Estimates for ideal, clean interfaces

Mg2GeO4(111) [Fd-3m]/Ag2SO4(001) [Fddd] interface
functional: estimated r²SCAN+rVV10
ideal work of separation: 1.81 J m-2